Formula  Space group  Theory  Remark  Result
a-Ge0.53Si0.11Se0.36  -  ML-r2SCAN+D3  a learned potential made the glass  predicted band gap excluding tail states 1.33 eV
monoclinic Mo3S7Cl4  P2_1/c  ML-HSE06  -  predicted electronic band gap 2.77 eV
KNaNdTaO5  P4/nmm  ML-r²SCAN  without LO-TO splitting  highest-frequency Γ mode without LO–TO splitting 828 cm-1
ZrAg on InGaAs2(001)  -  ML-r²SCAN  -  interface energy -0.81 J/m2
monoclinic Hf10Fe3HgSb5Pd  Pm  ML-r²SCAN  -  bare plasma frequency ω_pl 2.04 eV
hexagonal PtY2Si3  P6/mmm  ML-r²SCAN  -  elastic shear modulus 74 GPa
hexagonal Ta3ScS6  P6_322  ML-HSE06  -  predicted electronic band gap 0.72 eV
ScMgMo  P4/nmm  ML-r²SCAN  -  E_f -0.04 eV per atom